Estimated by a model fitted to DFT

ML-predicted HSE06 gives the 1NN complex of C at a site normally held by O with Mo occupying one Ga site in β-Ga2O3 a binding energy (positive if they attract) (C_O(+2) + Mo_Ga(+1) → C_O–Mo_Ga(+3)) of -0.03 eV.
estimated HSE06 predicts that a nearest-neighbor pair of a Ca_Al substitution and an As_N substitution in wurtzite AlN (remark: shallow levels aren't counted) has a transition level below conduction band (0/-1) of 3.26 eV.
ML-HSE06 gives the Re_Al substitutional defect immediately neighbouring the Be interstitial in corundum (Al2O3) a fixed-charge binding energy (q = -2) of 1.63 eV.
ML-HSE06 predicts that a complex of a single Be atom replacing Ce and the B-on-Ce substitution at nearest-neighbour separation in ceria (CeO2) (Fm-3m) has a neutral binding energy of 1.13 eV.
ML-HSE06 predicts that the -1 state of H_int in In2O3 (Ia-3) (bixbyite) has an energy barrier for diffusion (excluding formation) of 1.4 eV.
ML-HSE06 predicts that Na on Zr's site next to a vacancy of O in HfZrO4 (Pc) (an ordered alloy) has an energy gain upon Na_Zr(-3) + v_O(-2) → Na_Zr–v_O(-5) of -0.43 eV.
estimated HSE06 gives the first-neighbour pair formed by an empty O lattice site and As substituting for O in zircon, ZrSiO4 (remark: shallow levels aren't counted) a transition level above valence band (+4/+3) of 1.02 eV.
ML-predicted HSE06 predicts that the interstitial As atom with charge 0 in zinc-blende ZnSe has a long-range migration barrier of 0.56 eV.